Surrogate-model predictions

1. monoclinic TaTe2(20-1)/rhombohedral AgScO2(0001) interface: ML-estimated r²SCAN+rVV10 (remark: this method failed a lab check: work of separation) work of separation 1.1 J/m²
2. trigonal Co2AlSi2(0001)/fcc Co(111) interface: ML-estimated r²SCAN+rVV10 work of separation 3.8 J/m²
3. Ru(0001) on Sn-ended CaSnO3(010) (orthorhombic perovskite structure): ML-estimated r²SCAN+rVV10 (remark: this method failed a lab check: a work of adhesion's change between two substrates) work of separation 2.3 J/m²
4. orthorhombic LaScO3(100)/tetragonal ZnSnP2(110) interface: ML-estimated r²SCAN+rVV10 work of separation 1.3 J/m²
5. CsCl-type ThTe(100)/tetragonal Zr2Ni(110) interface: ML-estimated r²SCAN+rVV10 work of separation 3 J/m²
6. tetragonal InBi(001)/tetragonal InGaSb2(100) [zincblende (110)] interface: ML-estimated r²SCAN+rVV10 (remark: this method failed a lab check: work of separation) work of separation 0.4 J/m²
7. cubic YSb(100)/TiO2(100) (P4_2/mnm) interface: ML-estimated r²SCAN+rVV10 (remark: this method failed a lab check: work of separation) work of separation 1.2 J/m²
8. Cu(001) on a Ta2C(01−12) substrate: ML-estimated r²SCAN+rVV10 (remark: this method has passed no lab check, and failed one on pairs that react) work of separation 3.5 J/m²